Calculated results with some random noise added

| Compound | Symmetry | System | Functional | Remark | Result |
|---|---|---|---|---|---|
| monoclinic ZrO2 | P21/c | substitutional nitrogen on the oxygen site neighboring an oxygen-site vacancy | approximate HSE06 | at or just beyond a band edge in HSE06 | (-1/-2) charge transition level above the VBM 5.21 eV |
| m-HfO2 | - | substitutional barium on the hafnium site neighboring substitutional sulfur on the oxygen site | approximate HSE06 | - | (0/-2) charge transition level above the VBM 2.69 eV |
| wurtzite GaN | P63mc | substitutional oxygen on the nitrogen site neighboring substitutional sulfur on the nitrogen site | approximate HSE06 | - | (+2/0) charge transition level above the VBM 3.17 eV |